(011)-oriented monoclinic Mg₂Zn₃Ga₈ surface in C2/m, No. 12 / ML-BEEF-vdW, on RPBE's structures / BEEF-vdW hydrogen adsorption energy E_ads 0.2 eV